Estimates for ideal, clean interfaces

With ML-predicted r2SCAN+rVV10, we obtain for Pt₂B(0001) [P6₃/mmc] on top of zinc sulfide (0001)A [P6₃mc] [4H polytype] (remark: this method failed a lab check: work of separation) an ideal work of separation (W_sep) of 1.4 J/m^2.
Calculations on zirconium ditelluride (0001) [P3̄m1] on top of Nb₃S₄(101̄0) [P6₃/m] with ML-predicted r2SCAN+rVV10 yield an ideal work of separation (W_sep) of 1.06 J/m^2.